Calculated results with some random noise added

formula & symmetry & system & method & remark & result \\
\hline
monoclinic ZrO2 & - & Mg_Zr-Nb_Zr complex & approximate HSE06 & the host may rearrange around Mg_Zr–Nb_Zr(+1) & binding energy (positive if they attract) (Mg_Zr(0) + Nb_Zr(+1) → Mg_Zr–Nb_Zr(+1)) 0.14 eV \\
monoclinic HfO2 & P21/c & La on Hf's site next to Ta on Hf's site & approximate HSE06 & - & complex binding energy, La_Hf(-1) + Ta_Hf(0) → La_Hf–Ta_Hf(-1) -0.19 eV \\
β-Ga2O3 & - & vacancy on the O sublattice paired with Zr substituting for Ga at nearest-neighbour distance & approximate HSE06 & Zr_Ga–v_O(+3) has rearranged away from the named sites & equilibrium binding energy at mid-gap -0.81 eV \\
silicon & - & nearest-neighbor pair of a Cl interstitial and C at a Si site & approximate HSE06 & the host may rearrange around C_Si–Cl_i(0) & binding energy in the neutral charge state 1 eV \\